Note: every value here is a machine-learned estimate of the named method's result; none was calculated or measured. Some random noise has been added.

We consider Li on Ge's site next to interstitial Hf in zinc-blende SiGe (F-43m, an ordered alloy), for which the ML-hybrid DFT (HSE06) binding energy (positive if they attract) (between neutral defects) is about 2.39 eV.
What does ML-hybrid DFT (HSE06) give for the binding energy (positive if they attract) (between neutral defects) of an indium atom occupying a germanium lattice site adjacent to the zinc interstitial (In_{Ge}–Zn_{i}) in zinc blende SiGe (ordered alloy phase)? 1.5 eV.
ML-hybrid DFT (HSE06) | the complex formed by F replacing S and P replacing S in molybdenite (molybdenum disulfide) (P6_3/mmc) | complex binding energy (neutral defects, positive if bound) | about 0.9 eV
We report the ML-DFT (r2SCAN) bulk-to-interface segregation energy for an interface between TaGe₂ and Ge (110) containing Sn substituting for Ge (remark: an idealized interface) as about -0.3 eV.
As for the Sr–Fe complex (Sr(Hf)–Fe(i)) in monoclinic HfO2 (P2_1/c, #14), the E_b for neutral pair from neutral constituents (> 0 is attractive) with ML-hybrid DFT (HSE06) comes out at 5.53 eV.
At the ML-hybrid DFT (HSE06) level, the binding energy of the complex for neutral defects (energy cost of separating the pair) for a defect pair of a C interstitial and a Pt interstitial (C_i–Pt_i) in bixbyite indium sesquioxide (No. 206) is 2.9 eV.
The ML-DFT (r2SCAN) prediction for the best-site segregation energy (interface minus semiconductor interior) of the HfRh/Si (111) interface with substitutional S (remark: an idealized interface) is -1.78 eV.
ML-hybrid DFT (HSE06) association energy for neutral defects (positive if bound) for the Fe_Si–S_Ge complex in zinc-blende SiGe (F-43m, no. 216, alloy in an ordered configuration): about 2.2 eV.
ML-hybrid DFT (HSE06) puts the Eb (neutral pair from neutral constituents, energy cost of separating the pair) for the molybdenum–scandium complex (Moᵢ–Scᵢ) in C-type Sc₂O₃ at -0.1 eV.
With exchange and correlation described by ML-r²SCAN+rVV10, the work of adhesion (energy per area to part the interface into relaxed surfaces, leaving the impurity where the energy is lower) for the Zn (0001)/W₂C (101) interface after the addition of F at 8.2 atoms per nm² (remark: this method has passed no lab check, and failed one on pairs that react) is about 0.8 J m-2.
The value we adopt for the ML-hybrid DFT (HSE06) binding energy of the complex (neutral defects, energy cost of separating the pair) of Cl on O's site next to interstitial Cr in rhombohedral LaAlO3 (R-3c) is 0.0 eV.
The ML-hybrid DFT (HSE06) binding energy (positive if they attract) (between neutral defects) for the Bi_Ga–P_O complex in monoclinic Ga2O3 is 2.2 eV.
This section concerns interstitial Na added to a vacancy with two Be on neighbouring lattice sites in germanium (remark: all defects neutral), whose interstitial-to-cluster binding energy in ML-hybrid DFT (HSE06) is 2.51 eV.
The association energy for neutral pair from neutral constituents (> 0 is attractive) that ML-hybrid DFT (HSE06) assigns to interstitial Li next to interstitial vanadium in rutile GeO2 (P42/mnm) is about 0.5 eV.
The value we adopt for the ML-hybrid DFT (HSE06) complex binding energy for neutral pair from neutral constituents (positive if bound) of the complex formed by Se-site Bi and Li in an interstitial position in zinc-blende SeZn is about 1.8 eV.
Within ML-hybrid DFT (HSE06), the binding energy for neutral pair from neutral constituents (positive = bound) for a defect pair of the hafnium interstitial and the hafnium interstitial (Hf_i–Hf_i) in diamond cubic silicon (Fd-3m) comes to about 1.7 eV.
Method: ML-hybrid DFT (HSE06); property: binding energy (neutral defects, > 0 is attractive); structure: O on Ge's site next to interstitial Zr in zinc-blende SiGe (F-43m, an ordered alloy); value: 2.5 eV.
